Estimates, from a fitted model

Columns: ML-estimated band gap [eV]; ML-estimated atomic volume [Å³ per atom]; ML-estimated incompressibility [gigapascals]
MnIn<sub>2</sub>SeS<sub>3</sub>: 2.26, 24.7, 46
BeSiAs2: 1.70, 18.75, 90
YbV<sub>0.95</sub>P<sub>0.05</sub>O<sub>4</sub>: 3.79, 12.84, 140
Rb<sub>2</sub>MoCl<sub>6</sub>: 1.73, 27.5, 15
PbFe<sub>2</sub>O<sub>4</sub>: 2.11, 14.20, 72
Cr<sub>0.06</sub>Mg<sub>0.94</sub>OP<sub>0.08</sub>: 4.40, 9.97, 150
Ga<sub>4</sub>HgS<sub>7</sub>: 3.01, 21.9, 47
ZnH<sub>4</sub>Cl<sub>2</sub>O<sub>2</sub>: 6.31, 13.41, 19
NaCdP: 1.07, 21.6, 46
Bi8I2O11: 2.56, 19.69, 40
LiCu<sub>3</sub>Ti<sub>0.99</sub>P<sub>0.01</sub>S<sub>4</sub>: 2.20, 18.39, 57
Rb<sub>3</sub>Bi<sub>2</sub>Br<sub>8.73</sub>Cl<sub>0.27</sub>: 2.53, 37.0, 14
Cd<sub>0.91</sub>V<sub>0.0009</sub>Se<sub>1.0891</sub>: 1.60, 27.8, 46
La<sub>2</sub>V<sub>4</sub>O<sub>13</sub> (C2/c): 3.07, 13.94, 72
RbPS6: 2.85, 25.8, 14
Al1.94Sc0.06NiO4: 3.54, 9.46, 210
Mn<sub>2</sub>Si<sub>0.5</sub>Ge<sub>0.5</sub>O<sub>4</sub> (Pbam): 4.05, 11.33, 140
Rb3Ta2YSe11: 1.64, 29.8, 20
Sc3BiN4O12: 3.10, 13.20, 55
Na0.94Ti0.93Ni0.07O2: 1.38, 10.89, 120
Li<sub>4</sub>SrP<sub>1.9</sub>As<sub>0.1</sub>: 2.01, 18.25, 41
DySb<sub>2</sub>S<sub>4</sub>Cl (C2/m): 1.60, 24.1, 39
RbKS: 2.85, 34.2, 20
CsGaCdTe<sub>3</sub>: 1.87, 37.2, 17
YP5H6O7: 5.51, 13.21, 19
Ba2NF (R-3m): 1.90, 23.2, 49
BaAg2Te1.6S0.4: 1.28, 28.2, 42
CeCd<sub>2</sub>OsO<sub>6</sub>: 1.36, 13.20, 140
Lu<sub>4</sub>Fe<sub>5</sub>Tc<sub>4</sub>O<sub>22</sub>: 0.71, 12.11, 130
Zn3WN4: 2.73, 12.40, 150
Na<sub>2</sub>KN: 1.07, 23.8, 24
MnCs2H9: 3.37, 16.10, 13